The following values are all machine-learning estimates of the named functional's results, rather than calculations or measurements. Some random noise has been added.

Evaluating the Eb for neutral pair from neutral constituents (positive if bound) for the complex formed by a Br atom occupying an As lattice site and a Ga monovacancy in zinc blende gallium monoarsenide (No. 216) with ML-HSE06 gives 2.8 eV.
ML-r2SCAN puts the best-site segregation energy for Hf at an interstitial site at the a-PrYO₃/Ge(001) interface (remark: an idealized interface; a learned potential made the glass) at -4.5 eV.
Density functional theory with ML-r2SCAN puts the relaxed separation work (lower of the values for leaving the impurity on the film or on the substrate) for the Ag(001)/bixbyite-type Sc₂O₃(110) interface with O at an areal density of 8.1 nm^-2 (remark: not checked against measurements) at 0.9 J m⁻².
Checked the ML-r2SCAN bulk-to-interface segregation energy for the Ni_i defect at an interface site in the Ta₂AlC/Si(111) stack (remark: an idealized interface) and got about -1.8 eV.
Based on ML-r2SCAN, the segregation energy (energy change on moving the dopant from inside the semiconductor to its most stable interface site) for an interface between a-Al₀.₅Ca₀.₅O₀.₉₁N₀.₂₃ and Si₃Ge(001) containing one Fe atom in an interstitial position (remark: an idealized interface; a learned potential made the glass) is estimated at 0.0 eV.
With exchange and correlation described by ML-r2SCAN, the dopant segregation energy (best interface site relative to the semiconductor interior, negative if the interface is preferred) for S on the Si sublattice placed at the Mo₃P-on-Si(111) interface (remark: an idealized interface) is -2.39 eV.
Here the complex binding energy (neutral pair from neutral constituents, energy released on pairing) for S on O's site next to vanadium on Ti's site in anatase TiO2 (I41/amd) is given by ML-HSE06 as 0.09 eV.
The ML-r2SCAN+rVV10 interfacial work of separation (both surfaces relaxed, impurity retained by the one that binds it more strongly) for the Pb(111)/β-YF3-type YF₃(111) junction incorporating an amount of N equivalent to 0.45 ML (remark: this method failed a lab check: a work of adhesion's change between two substrates) is 0.8 J m⁻².
If you need the segregation energy for substitutional Sn at the interface of Ru (hcp) on SiGe(110) (remark: an idealized interface), ML-r2SCAN gives about 0.05 eV.
The ML-HSE06 data give the binding energy (positive if they attract) (between neutral defects) for a defect pair of Te incorporated on the As sublattice and Re incorporated on the Ga sublattice in cubic GaAs as 0.1 eV.
Using ML-HSE06, we find that the binding energy (positive if they attract) (between neutral defects) for a defect pair of a carbon dopant on an yttrium site and a palladium dopant on an yttrium site in C-type yttrium sesquioxide is 2.6 eV.
Applied to the complex formed by Nb in an interstitial position and a Cl substitutional in diamond (carbon), ML-HSE06 gives the binding energy of the complex (positive = bound) for neutral pair from neutral constituents as 3.9 eV.
The ML-r2SCAN data give the relaxed work of separation (cost per unit area of detaching the film, with the impurity on the more favourable face) for the TiN(001)/Fe2P-type Pd₂Si(112̄1) stack with B impurities at 1.3e15 cm⁻² between the layers (remark: not checked against measurements) as 1.7 J m⁻².
Estimated association energy for neutral defects (isolated defects minus complex) for a vacancy of C next to Te on C's site in C (Fd-3m) (ML-HSE06): 11.98 eV.
ML-r2SCAN+rVV10 predicts the relaxed interfacial work of separation for Ti(0001)/fluorite-type CaF₂(111) with N at a dose of 1.2e15 cm^-2 between film and substrate (remark: this method failed a lab check: a work of adhesion's change between two substrates) to be 0.9 J m⁻².
Within ML-HSE06, the binding energy of the complex (neutral defects, positive if bound) for a boron-on-silicon substitution adjacent to a carbon interstitial in zincblende SiGe (an ordered alloy) comes to about 1.9 eV.
Our ML-HSE06 estimate of the pairing energy (neutral defects, energy cost of separating the pair) for the Te$_{\mathrm{Ge}}$–Co$_{\mathrm{Ge}}$ pair in Ge is 2.0 eV.
